Predictions of a model fitted to DFT for possibly hypothetical materials (not simulated directly):

At the ML-r2SCAN+rVV10 level, bilayer IrSe2 (remark: this method failed a lab check) shows a work of separation of 0.612 J/m².
According to ML-r2SCAN+rVV10, a stack of two Ta2GeSe4 monolayers (remark: this method failed a lab check) has a work of separation of 0.345 J/m².
At the ML-r2SCAN+rVV10 level, a stack of two CuC2Se2O6F6 monolayers (remark: this method failed a lab check) shows a work of separation of 0.202 J/m².
According to ML-r2SCAN+rVV10, a stack of two CuAlP2Se6 monolayers (remark: this method failed a lab check) has a work of separation of 0.270 J/m².
At the ML-r2SCAN+rVV10 level, bilayer Al2Si2O5(OP)4 (remark: this method failed a lab check) shows a work of separation of 0.279 J/m².
At the ML-r2SCAN+rVV10 level, a stack of two VO(OH)2 monolayers (remark: this method failed a lab check) shows a work of separation of 0.933 J/m².
At the ML-r2SCAN+rVV10 level, a stack of two MnCl2 monolayers (remark: this method failed a lab check) shows a work of separation of 0.188 J/m².
At the ML-r2SCAN+rVV10 level, a stack of two Ta2PdTe6 monolayers (remark: this method failed a lab check) shows a work of separation of 0.352 J/m².
At the ML-r2SCAN+rVV10 level, a stack of two CdHSe3 monolayers (remark: this method failed a lab check) shows a work of separation of 0.284 J/m².
At the ML-r2SCAN+rVV10 level, a stack of two LiBrO2 monolayers (remark: this method failed a lab check) shows a work of separation of 0.321 J/m².
At the ML-r2SCAN+rVV10 level, a stack of two POI2 monolayers (remark: this method failed a lab check) shows a work of separation of 0.188 J/m².
According to ML-r2SCAN+rVV10, a stack of two TiTeS monolayers (remark: this method failed a lab check) has a work of separation of 0.319 J/m².
At the ML-r2SCAN+rVV10 level, a stack of two Fe2SbSe2 monolayers (remark: this method failed a lab check) shows a work of separation of 0.400 J/m².
At the ML-r2SCAN+rVV10 level, a stack of two CrBr3 monolayers (remark: this method failed a lab check) shows a work of separation of 0.202 J/m².
According to ML-r2SCAN+rVV10, a stack of two CsCa5I11 monolayers (remark: this method failed a lab check) has a work of separation of 0.202 J/m².
At the ML-r2SCAN+rVV10 level, a stack of two CrNiTe3 monolayers (remark: this method failed a lab check) shows a work of separation of 0.447 J/m².